Machine-learning estimates, not calculations

Within ML-predicted r²SCAN+rVV10, a Rb₂CaH₄(001)/YOF(0001) stack is found to have an interfacial work of separation of 0.18 J/m2.